Estimated by a model fitted to DFT

compound & symmetry & system & method & result \\
\hline
monoclinic HfO2 & - & nearest-neighbor pair of S at an O site and Na at a Hf site & ML-predicted HSE06 & binding energy (positive if they attract) (Na_Hf(-1) + S_O(+2) → Na_Hf–S_O(+1)) 4.21 eV \\
monoclinic ZrO2 & - & missing Zr atom paired with a Be interstitial & ML-predicted HSE06 & energy lowering upon pairing, v_Zr(-1) + Be_i(+2) → v_Zr–Be_i(+1) 2.41 eV \\
Ge-I & - & O_i defect next to the N interstitial & ML-HSE06 & binding energy when E_F lies at mid-gap 1.24 eV \\
HfZrO4 & Pc & nearest-neighbor pair of zinc substituting for hafnium and titanium in place of one hafnium atom, an ordered alloy & estimated HSE06 & E_B (neutral) 0.4 eV \\
zinc-blende GaAs & - & Fe on Ga's site next to In on Ga's site & surrogate HSE06 & pair binding energy (Fe_Ga(-1) + In_Ga(0) → Fe_Ga–In_Ga(-1)) 0.01 eV \\
4H-SiC & - & Re_Si-Sc_Si pair & surrogate HSE06 & Fermi-level-dependent binding energy at the conduction band's bottom -0.36 eV \\
rhombohedral LaAlO3 & R-3c & Zn atom occupying an Al site next to interstitial Mn & surrogate HSE06 & energy released by the reaction Zn_Al(-1) + Mn_i(-1) → Zn_Al–Mn_i(-2) 0.18 eV \\
C & Fd-3m & Al at a C site paired with an Au_C substitution & estimated HSE06 & binding energy (positive if they attract) (between neutral defects) 4.2 eV \\
zinc-blende SiGe & - & B_Si-Cu_i complex, an ordered alloy & surrogate HSE06 & neutral complex dissociation energy 1.61 eV \\
rutile SnO2 & - & nearest-neighbour pair of interstitial N and the Hf-on-Sn substitution & ML-predicted HSE06 & stabilization energy of the pair in Hf_Sn(0) + N_i(+1) → Hf_Sn–N_i(+1) 0.5 eV \\
cubic Y2O3 & Ia-3 & C_Y substitutional defect and Ta substituting for Y side by side & ML-estimated HSE06 & fixed-charge binding energy for C_Y(-1) + Ta_Y(0) → C_Y–Ta_Y(-1) 2.42 eV \\
InGaZnO4 & P2/m & substitutional Ta on the Ga sublattice beside a Sn_Ga substitution, an ordered alloy & ML-HSE06 & binding energy of the complex formed via Sn_Ga(+1) + Ta_Ga(+2) + e⁻ → Sn_Ga–Ta_Ga(+2) -0.53 eV \\
zinc-blende BN & - & complex of tungsten in place of one boron atom and a vacancy on the boron site & ML-estimated HSE06 & pair binding energy (W_B(+1) + v_B(-1) → W_B–v_B(0)) 4.38 eV \\
sinoite (Si2N2O) & - & vacancy on the N site beside Ti replacing a Si atom & ML-predicted HSE06 & pair binding energy (Ti_Si(0) + v_N(0) → Ti_Si–v_N(0)) 1.55 eV \\
hafnon, HfSiO4 & - & substitutional Be on the Si sublattice next to In replacing a Si atom & estimated HSE06 & binding energy (positive if they attract) (Be_Si(+1) + In_Si(+1) → Be_Si–In_Si(+2)) 0.85 eV \\
wurtzite ZnO & - & B_Zn-C_O pair & ML-HSE06 & complex binding energy, B_Zn(+1) + C_O(+2) → B_Zn–C_O(+3) 0.57 eV \\
diamond cubic Si & Fd-3m & Se replacing a Si atom next to an extra, interstitial H atom & surrogate HSE06 & binding energy (positive if they attract) (Se_Si(0) + H_i(+1) → Se_Si–H_i(+1)) 1.77 eV \\
zinc-blende GaSb & - & nearest-neighbor pair of interstitial N and interstitial Cr & surrogate HSE06 & Fermi-level-dependent binding energy at the valence band's top 0.9 eV \\
cubic Sc2O3 & Ia-3 & nearest-neighbor pair of Sr at a Sc site and K in place of one Sc atom & ML-predicted HSE06 & binding energy, neutral complex from neutral partners 0.77 eV \\
tetragonal SnO & - & S_O-V_Sn pair & ML-estimated HSE06 & binding energy (positive if they attract) (S_O(0) + v_Sn(-2) → S_O–v_Sn(-2)) 0.61 eV \\
wurtzite AlN & P63mc & nearest-neighbour pair of one K atom in an interstitial position and a single Be atom replacing Al & ML-estimated HSE06 & complex binding energy, Be_Al(-1) + K_i(+1) → Be_Al–K_i(0) 1.13 eV \\
alpha-Al2O3 & R-3c & C at a site normally held by Al and interstitial C side by side & estimated HSE06 & reaction energy gain for C_Al(-1) + C_i(0) → C_Al–C_i(-1) 5.25 eV \\
β-Ga2O3 & - & interstitial Ga atom with interstitial Li as its nearest neighbour & ML-predicted HSE06 & binding energy (positive if they attract) (Ga_i(+1) + Li_i(+1) + 2 e⁻ → Ga_i–Li_i(0)) -0.02 eV \\
α-quartz SiO2 & P3221 & nearest-neighbor pair of a Li interstitial and Nb replacing a Si atom & ML-estimated HSE06 & binding energy (positive if they attract) (between neutral defects) 3.11 eV \\